Machine-learning estimates for possibly hypothetical materials:

Calculations on Na3Ga2S4 [Pnma] with ML-r²SCAN shifted to the HSE06 gap yield an E_onset (direct absorption, α = 10/μm) of 4.01 eV. With ML-r²SCAN shifted to the HSE06 gap, we obtain for Si9O4N6 [Cm] an E_onset (direct absorption, α = 10/μm) of 4.23 eV. With ML-r²SCAN shifted to the HSE06 gap, we obtain for BaSn2O2(VO4)2 [Fddd] an E_onset (direct absorption, α = 10/μm) of 4.87 eV. Calculations on Yb2SeO6 [P321] with ML-r²SCAN shifted to the HSE06 gap yield an E_onset (direct absorption, α = 10/μm) of 4.64 eV.